Properties predicted by machine learning for real and hypothetical materials (not calculations)

TiCu2Sn in P2/m; ML-r2SCAN; size of the spin polarisation at Fermi level 0.6 %
Sb4AuSeS2 in P2/m; ML-r2SCAN+rVV10; daylight through a 10 nm film 16.4 %